Neural-network predictions for materials that may not exist (not simulated directly):

zinc tellurite (Pnma, #62) was studied in ML-r²SCAN, where its strongest infrared line's intensity equals 700 km/mol.
Mg4NF5 (C2/m, #12) was studied in ML-r²SCAN, where its highest longitudinal phonon frequency at gamma equals 737 cm-1.
Within ML-r2SCAN+rVV10, Al41Si17N42 glass (at.%, 2.682 g/cm3) (remark: a learned potential made the glass; the potential biases the coordination) is found to have a mean coordination of 4.
SrIr4 (I4/m) was studied in ML-r²SCAN, where its interband ε2 (0.5 eV) equals 73.
A lanthanum atom occupying a barium lattice site (La_Ba) in BaMg5Bi4 (P-3m1, #164) (defect formation energy minimized over growth conditions) was studied in ML-r2SCAN+rVV10 with HSE06 band edges (remark: further charges may be stable), where its formation energy with Fermi level at valence band top (charge -1) equals 1.4 eV.
YPt2Al (P63/mmc, #194) was studied in ML-r²SCAN, where its reflectance (633 nm) equals 58 %.
La2AgAs (Cmcm) was studied in ML-r2SCAN+rVV10, where its interband ε2 (2 eV) equals 9.
Within ML-r2SCAN+U+rVV10, ScFe2RhBr11 (Pnma, #62) is found to have a zero point energy of 24 meV/atom.
SrBaSiS4 (P21/m, #11) was studied in ML-r2SCAN shifted to the HSE06 gap + spin-orbit coupling, where its estimated onset above band gap equals 0.42 eV.
Within ML-r2SCAN+rVV10, InP(110) covered by Y2S3(10-1) is found to have an interface dipole of -0.3 eV.
RaGaAlSe4 (P4/nbm, #125) was studied in ML-r²SCAN, where its r2SCAN gap without the coupling equals 2.5 eV.
Within ML-r²SCAN, La2Os3In4Ge (P-4m2, #115) is found to have a states at the Fermi level of 0.62 per eV per atom.